Estimates from a network trained on simulations for known or invented materials (not first-principles results)

Compound	Space group	System	Functional	Remark	Result
Rb2HPO4	P21	-	ML-r2SCAN meta-GGA	without LO-TO splitting	top zone-centre optical mode 2490 cm^-1
monolayer PtTe2/Nb(110) interface	-	-	ML-r²SCAN+rVV10 with HSE06 band edges	this method failed a lab check	barrier height Φ_Bn 1.03 eV
Mg2W3Mo4	P-3m1	(11-21) surface	ML-r2SCAN meta-GGA	-	workfunction 4.11 eV
Cs4Tl4Zn3CoBr16	P1	V_Zn	ML-HSE06 hybrid DFT	further charges may be stable	trap level E_t − E_v (-/0) 1.09 eV
a-Be0.8Ge0.2O1.03N0.11/GaN interface	-	-	ML-r²SCAN with hybrid band edges	a learned potential made the glass; this method failed a lab check	electron barrier height 2.07 eV
HgZn3O4	Pm	-	ML-r2SCAN meta-GGA	-	hole effective mass 1.75 m0
CdZn3Si4N8	P-4	-	ML-r²SCANh	-	ε(0) 9.2
I4/mmm Sr2ZnN2(001) on R-3m Sb2Te2Se(0001)	-	-	ML-r²SCAN+rVV10 with HSE06 band edges	-	valence band offset of Sr2ZnN2 with respect to Sb2Te2Se 0.18 eV
YGePo	P-3m1	-	ML-HSE06 hybrid DFT	-	predicted energy gap 0.00 eV
Ir3Si4(100) contact on PbS(100)	-	-	ML-r²SCAN+rVV10 with HSE06 band edges	this method failed a lab check	barrier height Φ_Bn -0.14 eV
amorphous W39Si61	-	-	ML-r2SCAN meta-GGA	a learned potential made the glass	ΔE_form 0.07 eV atom⁻¹
Th-Co compound ThCo2	Fd-3m	-	ML-DFT (PBEsol)	-	ΔH_f -0.25 eV atom⁻¹
amorphous 73.8ZrO2–19.3SiO2–7La2O3 (mol%)	-	-	ML-r²SCAN+rVV10	a learned potential made the glass	mass density (ρ) 5.09 g/cm3
HfN(100) contact on TiS3(001)	-	-	ML-r²SCAN+rVV10 with HSE06 band edges	this method failed a lab check	barrier height Φ_Bn 0.18 eV
amorphous 32.5Al2O3–58.3SiO2–9.3CaO (mol%)	-	-	ML-r²SCAN+rVV10	a learned potential made the glass	ΔE_form -3.10 eV atom⁻¹
amorphous Ge24Te58Se18	-	-	ML-r²SCAN+rVV10	a learned potential made the glass	ΔE_form 0.00 eV atom⁻¹
Y2TeO6	P21/c	at 300 K	ML-r2SCAN meta-GGA	-	monoisotopic lattice thermal conductivity 4.4 W/(m·K)
Ca2SbI (11-20)	R-3m	-	ML-r²SCAN+rVV10	-	VBM depth below vacuum 3.99 eV
AgBiW2O8 (silver bismuth tungstate)	I-4	-	ML-r2SCAN meta-GGA	-	ΔH_f -1.87 eV atom⁻¹
GeP2O4F2	Pnma	(010) surface, from the bulk band edges	ML-HSE06 hybrid DFT	-	VBM depth below vacuum 7.73 eV
Ba-Au-Zn compound Ba2Au2Zn3	C2/m	(11-2) surface plane	an ML model of the study of adsorption in HSE06+D4 (starting from r²SCAN's structures)	-	CH3 adsorption energy (HSE06+D4) 0.50 eV
β-Al0.5Ga1.5O3/β-Al1.25In0.25Ga0.5O3 on β-Al0.25Ga1.75O3(010)	-	-	an ML model of a dielectric-dependent hybrid + SOC	this method failed a lab check	conduction band offset of β-Al1.25In0.25Ga0.5O3 with respect to β-Al0.5Ga1.5O3 0.25 eV
amorphous Si0.8Y0.2O1.681N0.146	-	-	ML-r²SCAN+rVV10	a learned potential made the glass	tensile modulus 83 GPa
TiSnO4	F-43m	-	ML-HSE06 hybrid DFT	-	predicted energy gap 5.52 eV